Properties predicted by machine learning for possibly hypothetical materials (not calculations):

According to ML-r2SCAN, the (001) Ba₂ZnGe₂OSe₆ surface (space group Pm, no. 6) (from the bulk band edges) has an IP of 5.5 eV.

According to ML-r2SCAN, V7P5S12 (space group P-42m) has an α_V/3 at 300 K of 9 ppm/°C.

At the ML-RPBE level, the (221) surface of MnIrSi (space group Fm-3m) shows an adsorption energy of atomic sulfur at the GGA-RPBE level of -1.4 eV.

According to ML-r2SCAN, W at infinite dilution in body-centered cubic Ta has a solution energy referenced to the solute's elemental chemical potential of -0.2 eV.

According to ML-r2SCAN, the (010) Y₆Ta₃₅FeIr₃N₂₄ surface (space group Pm, no. 6) has a surface energy γ of 2.5 J m-2.

According to ML-r2SCAN, the (010) surface of Lu2Hf4Ga3N3 (space group Cmcm) has an E_vac − E_F of 3.9 eV.

At the ML-r²SCAN+rVV10 level, the (101̄) K₂NdScSi₄O₁₂ surface (space group Pc, no. 7) shows a surface energy γ of 1.2 J m-2.

At the ML-r²SCAN+rVV10 level, the trigonal SiO₂(101̄0)/orthorhombic SrSi₆N₈(010) interface (remark: this method failed a lab check) shows a work of separation per unit area of 3.5 J m-2.

According to ML-r2SCAN, Cr on GaSb(110) has an interface energy per unit area of 1.6 J m-2.

According to ML-r2SCAN, CaZnO2 (space group Pmc21) (remark: without LO-TO splitting) has a highest optical phonon frequency at Γ of 564 1/cm.

At the ML-r²SCAN+rVV10 level, the cubic KMgF₃(110)/cubic Ba₂MgWO₆(110) interface, fit 3 (remark: this method failed a lab check) shows a work of separation per unit area of 1.3 J m-2.

At the ML-r²SCAN+U level, TbFe₃(GaO₃)₄ (space group R32, no. 155) (remark: without LO-TO splitting) shows a highest optical phonon frequency at Γ of 718 1/cm.

According to ML-r2SCAN, TaWCN (space group P-6) has a predicted bandgap energy of 0.0 eV.

At the ML-r2SCAN level, Mg5Zr6Zn2O19 (space group P2/m) (remark: without LO-TO splitting) shows a highest optical phonon frequency at Γ of 735 1/cm.

According to ML-r2SCAN, HfRuIn2 (space group C2) has a bulk modulus of 119 GPa.

At the ML-r2SCAN level, K2HfSiBr6O20 (space group R-3) shows a high-frequency relative permittivity of 3.1.

At the ML model of a dielectric-dependent hybrid+SOC level, Ag₀.₅K₀.₅NbO₃/KSb₀.₇₅Ta₀.₂₅O₃, pseudomorphic on SrTiO₃(001) (remark: this method failed a lab check) shows a conduction band offset E_c(KTa₀.₂₅Sb₀.₇₅O₃) − E_c(K₀.₅Ag₀.₅NbO₃) of 0.0 eV.

At the ML-r2SCAN level, Pb3Ni on amorphous SiO2 (remark: a learned potential made the glass) shows an unrelaxed W_sep of 0.0 J m-2.

At the ML-r²SCAN+rVV10 level, amorphous In90Y10 oxide (remark: a learned potential made the glass) shows an E_form of -2.0 eV per atom.

According to ML-DD-RSH-CAM, Se on P's site in InP (space group F-43m) (remark: further charges may be stable) has a (0/1+) level relative to the valence band maximum of 1.5 eV.

At the ML-r²SCAN+rVV10 with HSE06 band edges level, the hexagonal TaB₂(0001)/Ge₂ZrSnO₆(100) (I4mm) [perovskite (110)] contact (remark: this method failed a lab check) shows a Schottky barrier to the conduction band of 1.4 eV.

According to ML-r²SCAN with HSE06 band edges, Ru₂B₃ deposited on 3C-SiC(100) (remark: this method failed a lab check) has a Schottky barrier to the conduction band of 0.6 eV.

According to ML-r2SCAN, TaNbAu₂Si₄ (space group P4mm, no. 99) has a plasma frequency ω_p of 2.6 eV.

According to ML-r2SCAN, La₂ZnTaO₆ (space group Fm3̄m, no. 225) has a formation energy of -3.0 eV per atom.